Within ML-r²SCAN, a monoclinic MnFe2Al3(101) slab (No. 12) is found to have a γ_surf of 1.79 J/m².
Substitutional N on the Te site in monoclinic Ag2CdGeTeSe3 (No. 8) was studied in ML-DD-RSH-CAM (remark: further charges may be stable), where its acceptor ionization energy (1-/0) equals 0.07 eV.
Within ML-r²SCAN+rVV10, Yb3Si5(10-10)/P(010) (remark: this method failed a lab check) is found to have a W_sep of 1.03 J/m².
Interstitial H in TaMo4ReS12 (P-6) was studied in an ML model of the study of a defect (r²SCAN+rVV10, against HSE06's band edges) (remark: further charges may be stable), where its defect formation energy at mid-gap under the most favorable growth conditions equals 1.73 eV.